Machine-learning estimates, not calculations

Crystal & Space group & System & Method & Migration barrier [eV] \\
\hline
tetragonal zirconia & P4$_2$/nmc, No. 137 & Ca hopping between interstitial positions, q = +2 & ML-estimated DFT-HSE06 & 2.03 \\
3C-silicon carbide & F$\bar{4}$3m, No. 216 & Ni hopping between interstitial positions, q = +2 & surrogate DFT-r2SCAN & 2.79 \\
monoclinic hafnium oxide & P2$_1$/c, No. 14 & vanadium hopping between interstitial positions, q = +2 & ML-DFT-r2SCAN & 2.99 \\